formula, space group, theory, result
triclinic SrCaLa2S5, "P-1, triclinic", ML-r²SCAN, clamped-ion permittivity ε∞ computed with the r2SCAN functional 5.39
SrCu2(BO3)2, I-42m, ML-r²SCAN and HSE06, electronic contribution to the dielectric constant 2.96
tetragonal NaIn3Ga4S11, "I-42d, tetragonal", ML-r²SCAN, electronic contribution to the dielectric constant 5.04
Al4B6O15, R3, ML-r²SCAN, electronic contribution to the dielectric constant 2.57
ScIn2GaO6, R3, ML-r²SCAN+U and HSE06, electronic contribution to the dielectric constant 4.08
Rb2Pb3Br8, Cm, ML-r²SCAN, electronic contribution to the dielectric constant 3.73
tetragonal Cu2PtSiS4, "I-42m, tetragonal", ML-r²SCAN, clamped-ion permittivity ε∞ computed with the r2SCAN functional 13.1
CaBiOBr2F, P4/nmm, ML-r²SCAN, electronic contribution to the dielectric constant 4.69
orthorhombic AgMnVO4, "Cmcm, orthorhombic", "ML-HSE06, on the structure from r²SCAN+U", electronic contribution to the dielectric constant 4.60
KBiF6, R-3, ML-r²SCAN, electronic contribution to the dielectric constant 2.15
tetragonal Li4Cu2SbPS8, "P-4, tetragonal", ML-r²SCAN, clamped-ion permittivity ε∞ computed with the r2SCAN functional 5.85
orthorhombic Ba2SiO4, "Imma, orthorhombic", ML-r²SCAN, electronic contribution to the dielectric constant 3.35